compound & space group & system & theory & result \\
\hline
LaPaO$_{4}$ & I4$_{1}$/amd & - & ML-r2SCAN with spin–orbit coupling & conduction spin splitting coefficient α 0.0000 eV Å \\
Y$_{3}$RhO$_{6}$ & R$\bar{3}$ & at 300 K & ML-r²SCAN & heat capacity weighted anharmonic linewidth percent of frequency 1.18 \\
Ti4Be2Si2Sn2Os8Pd & C2 & - & ML-r²SCAN & universal anisotropy index 0.059 \\
Y$_{2}$UO$_{6}$ & Immm & - & ML-r²SCAN & elastic constant (C66) 74.6 GPa \\
KLaPo$_{2}$ & R$\bar{3}$m & - & ML-r2SCAN shifted to the HSE06 gap with spin–orbit coupling & refractive index at 589 nm (across c) 3.56 \\
ScInH$_{2}$ICl$_{3}$ & P$\bar{1}$ & - & ML-r2SCAN+rVV10 & hole density of states mass 2.66 m_e \\
Sr$_{4}$BiAs & P4/mmm & - & ML-r2SCAN+rVV10 & reflectance (450 nm) 30.3 % \\
Y$_{2}$Fe$_{4}$PtB$_{4}$ & Fmmm & - & ML-r²SCAN & rms Fermi velocity 2.43 ×10⁵ m/s \\
tetragonal Ga$_4$Mn$_2$Y & I4/mmm, #139 & - & ML-r²SCAN & magnetisation 0.009 T \\
Y$_{2}$UCeO$_{8}$ & Pmmm & - & ML-r²SCAN & distance to the next conduction band of its spin 0.06 eV \\
Sc$_{3}$RuCu & Cmcm & - & ML-r²SCAN & permittivity at 633 nm (ε1) -1.2 \\
AcHCl$_{2}$ & R3m & - & ML-HSE & predicted least direct gap with spin-orbit coupling 5.78 eV \\